Compound & Space group & Case & Method & Remark & Result \\
\hline
BiScO3/Sr0.5Ca0.5Zr0.75Ti0.25O3 on a (001) NdScO3 substrate & - & - & an ML model of a dielectric-dependent hybrid + spin-orbit coupling & this method failed a lab check & conduction band offset (Sr0.5Ca0.5Zr0.75Ti0.25O3 relative to BiScO3) 0.18 eV \\
ZrSi5O12 & C2 & - & ML-r2SCAN & without LO-TO splitting & highest optical phonon frequency at Γ 1206 cm^-1 \\
K3Mo2Cl9 & P6_3/m & - & ML-r2SCAN+U+rVV10 & without LO-TO splitting & highest optical phonon frequency at Γ 342 cm^-1 \\
Mg2I3Br & Cm & (110) surface & ML-r2SCAN+rVV10 & - & E_surf 0.24 J/m2 \\
Pm-3m ScAl3(110) on F-43m BN(110) & - & - & ML-r2SCAN+rVV10 with HSE06 band edges & this method failed a lab check & electron barrier height 2.66 eV \\
amorphous Si-La-Ta-O-N (cation ratio Si:La:Ta = 75:18:7, N/(N+O) = 0.49) & - & - & ML-r2SCAN+rVV10 & a learned potential made the glass & energy of formation -2.15 eV per atom \\
SrV14Ag11Pd2W14 & C2/m & - & ML-r2SCAN & - & enthalpy of formation 0.01 eV per atom \\
PbSi26C27 & F-43m & - & ML-r2SCANh & - & enthalpy of formation -0.23 eV per atom \\
TiSe2 (0001) [P-3m1]/InSe (0001) [P-6m2] & - & - & ML-r2SCAN+rVV10 with HSE06 band edges & this method failed a lab check & electron barrier height 0.76 eV \\
Zn2Si2Sb3P & C2 & - & ML-HSE06 & - & predicted bandgap 1.17 eV \\
UFeC2 & P4/nmm & (001) surface & ML-r2SCAN & - & vacuum work function 3.50 eV \\
RhAlF6 & R-3 & F interstitial (F(i)) & ML-HSE06 & further charges may be stable & trap level Et − Ev (0/+) 0.44 eV \\
KHg4Ga5S12 & P1 & K monovacancy (VK), at the defect's most favorable μ limit & ML-r2SCAN+rVV10 with HSE06 band edges & further charges may be stable & E_form (EF at midgap) 0.49 eV \\
film of Co (0001) on Ca-terminated orthorhombic perovskite-structured CaSnO3 (010) & - & - & ML-r2SCAN+rVV10 with HSE06 band edges & - & electron barrier height 0.52 eV \\
crystalline RuN on amorphous SiO2 & - & - & ML-r2SCAN & a learned potential made the glass & ideal work of separation with unrelaxed surfaces 0.67 J/m2 \\
amorphous As6Si10S64Te20 & - & - & ML-r2SCAN+D3 & a learned potential made the glass & predicted E_gap (excl. tail states) 1.61 eV \\
LaCo2SbN & Cmcm & - & ML-r2SCAN & - & enthalpy of formation -0.57 eV per atom \\
amorphous HfTaSiOx (Hf:Ta:Si = 59:35:6) & - & - & ML-r2SCAN+rVV10 & a learned potential made the glass & energy of formation -3.42 eV per atom \\
InGa2Ge2 & I4/mmm & - & ML-r2SCAN & - & ωp 6.58 eV \\
RhSn2 deposited on O-terminated diamond (111) & - & - & ML-r2SCAN with HSE06 band edges & this method failed a lab check & electron barrier height 4.19 eV \\
YSn3 & Pm-3m & (211) surface & ML-r2SCAN & - & E_surf 0.49 J/m2 \\
LaGa0.5Lu0.5O3/AgNbO3 on PrScO3(001) & - & - & an ML model of a dielectric-dependent hybrid + spin-orbit coupling & this method failed a lab check & conduction band offset (AgNbO3 relative to LaGa0.5Lu0.5O3) -3.75 eV \\
Hf2YN3 & I4/mmm & (101) surface & ML-RPBE & - & RPBE ΔE_ads(*O) -2.00 eV \\
Hg0.6875Cd0.3125Te/Hg0.4375Mg0.5625Te on CdTe(001) & - & - & ML-HSE06 + spin-orbit coupling & this method failed a lab check & conduction band offset (Hg0.4375Mg0.5625Te relative to Hg0.6875Cd0.3125Te) 0.77 eV \\